{"compound": "Ce4DyThBr4Cl3", "space_group": "P2/c", "method": "ML-r2SCAN+rVV10", "remark": "4f levels left out", "predicted band gap [eV]": 0.00}
{"compound": "Mn2AlPt2", "space_group": "P4/mbm", "method": "ML-r2SCAN", "predicted band gap [eV]": 0.00}